Machine-learning estimates, not calculations

ZrO2 [P42/nmc], mobile interstitial Ga in the +3 charge state, tetragonal | estimated r2SCAN | migration energy 2.04 eV
α-quartz SiO2, Te_O + V_O complex [0] | ML-estimated r2SCAN | hopping barrier for long-range diffusion 4.89 eV
CdTe, Sb(i), q = +1, zinc-blende | estimated r2SCAN | migration energy 0.56 eV
Sc2O3, interstitial Pt atoms, q = +2, bixbyite | ML-HSE06 | long-range migration barrier 1.94 eV
ZnO [P63mc], C migration by the interstitial mechanism, wurtzite, charge 0 | surrogate r2SCAN | migration barrier 1.48 eV
Si [Fd-3m], interstitial C diffusion, diamond-cubic, charge -1 | ML-estimated r2SCAN | activation energy for migration 0.5 eV
bixbyite Y2O3, Cl_i, q = +1 | ML-estimated r2SCAN | energy barrier for diffusion (excluding formation) 1.66 eV
WC-type TaN, C(Ta) diffusing via V(Ta) | ML-predicted r2SCAN | long-range migration barrier 3.98 eV